Estimated by a model fitted to DFT

| Crystal | Functional | Remark | Work per unit area to separate the interface into two free surfaces [J m⁻²] |
|---|---|---|---|
| P42/mmc PtS(001)/Pm-3m BaSnO3(110) | ML-r2SCAN+rVV10 | - | 0.97 |
| Pm-3m TiTc(110)/R-3m KErTe2(10-14) | ML-r2SCAN+rVV10 | this method failed a lab check: work of separation | 1.64 |
| P63/mmc PtSn(10-11)/Pm-3m ZrIr3(100) | ML-r2SCAN+rVV10 | - | 3.61 |
| Cmcm VB(010)/Fm-3m InTe(111) | ML-r2SCAN+rVV10 | - | 2.48 |
| P-43m Cu3VSe4(100)/R-3c InF3(10-14) | ML-r2SCAN+rVV10 | - | 0.54 |
| Pm-3m TmIn3(110)/P-6m2 ZrTe(10-11) | ML-r2SCAN+rVV10 | - | 1.86 |
| Fm-3m Pd(110)/P-6m2 NbN(10-12) | ML-r2SCAN+rVV10 | - | 4.88 |
| Pnma LaYO3(001)/P21/m TiS3(001) | ML-r2SCAN+rVV10 | - | 0.61 |
| Cmcm TaB(001)/I4/mmm In(001) | ML-r2SCAN+rVV10 | - | 2.36 |
| Im-3m Nb(110) on Fm-3m K2SiF6(110) | ML-r2SCAN+rVV10 | this method failed a lab check: work of separation | 0.47 |
| P21/c MoO2(010)/Pm-3m PaIr3(100) | ML-r2SCAN+rVV10 | - | 2.41 |
| Pm-3m NdHg(111)/Fm-3m Co(111) | ML-r2SCAN+rVV10 | - | 2.79 |